* Cs2Ag2GeS4 [Fddd]: ML-r²SCAN specific heat at constant volume at 298 K 0.31 J/(g K)
* Y2MgMnO6 [P2_1/c]: ML-HSE06, of the electrons alone, at long wavelengths double refraction 0.05
* Ba3Lu2O8 [R-3m]: ML-GW (G₀W₀@r2SCAN) estimated minimum direct band gap 5.4 eV
* LaAuIrAl5 [Imm2]: ML-r²SCAN CIE L* 79
* Ni4CuZn5 [P4/mmm]: ML-r²SCAN cohesive energy per atom 3.2 eV per atom
* TeCu3Zn [P21/m]: ML-r²SCAN g(EF) 0.25 per eV per atom
* O2Si5Ti [Cm]: ML-r²SCAN real part of the dielectric function at 633 nm 11
* AgGeSeO6 [C2/c], at 300 K: ML-r²SCAN percent 4-phonon contribution to τ⁻¹ of heat-carrying phonons 5.6